Rough figures, taken from calculations and perturbed at random.

Approximate r2SCAN+rVV10 with HSE06 band edges puts the electron barrier from the lower sheet into the upper for monolayer GeH stacked on monolayer MoTeS (remark: unreliable, as it has next to no gap) at 0.92 eV.
Here the electron barrier from the lower sheet into the upper for monolayer YOBr stacked on monolayer BiOCl is given by approximate r2SCAN+rVV10 with HSE06 band edges as about 2.42 eV.
The approximate r2SCAN+rVV10 with HSE06 band edges data give the electron barrier from the lower sheet into the upper for monolayer LaOCl stacked on monolayer BiOBr as 3.00 eV.
Based on approximate r2SCAN+rVV10 with HSE06 band edges, the electron barrier from the lower sheet into the upper for PdS2 on WSe2 is estimated at -0.47 eV.
For monolayer BiOBr stacked on monolayer Bi$_2$Te$_3$, the electron barrier from the lower sheet into the upper expected from approximate r2SCAN+rVV10 with HSE06 band edges is 0.07 eV.
In the approximate r2SCAN+rVV10 with HSE06 band edges description of monolayer BiITe stacked on monolayer In2Se3-tet, the electron barrier from the lower sheet into the upper is about -0.6 eV.
Entry for monolayer MgBr$_2$ stacked on monolayer W$_{0.75}$Mo$_{0.25}$Se$_2$: approximate r2SCAN+rVV10 with HSE06 band edges electron barrier from the lower sheet into the upper = about 1.3 eV.
In the case of monolayer CaFI stacked on monolayer CdBr$_2$, the electron barrier from the lower sheet into the upper from approximate r2SCAN+rVV10 with HSE06 band edges is about 1.80 eV.
For InOBr on ZrSeS, the electron barrier from the lower sheet into the upper at the approximate r2SCAN+rVV10 with HSE06 band edges level of theory is about 0.56 eV.
Approximate r2SCAN+rVV10 with HSE06 band edges | monolayer W$_{0.5}$Mo$_{0.5}$S$_2$ stacked on monolayer ZrSeS | electron barrier from the lower sheet into the upper | 0.4 eV
Within the approximate r2SCAN+rVV10 with HSE06 band edges approximation, the electron barrier from the lower sheet into the upper for monolayer HfNBr stacked on monolayer PtSe$_2$ takes the value about 0.37 eV.
The approximate r2SCAN+rVV10 with HSE06 band edges functional places the electron barrier from the lower sheet into the upper for monolayer W$_{0.5}$Mo$_{0.5}$S$_2$ stacked on monolayer MoS$_2$ at 0.39 eV.
